These calculated values have been blurred a little, so none is exact

corundum Al2O3, diffusion of interstitial Zn, +2 charge state by approximate r2SCAN meta-GGA → E_mig for 3D diffusion 2.39 eV
rhombohedral LiTaO3, diffusion of interstitial Mn, +2 charge state, unpaired electrons: 5 by approximate r2SCAN meta-GGA → E_mig for 3D diffusion 2.41 eV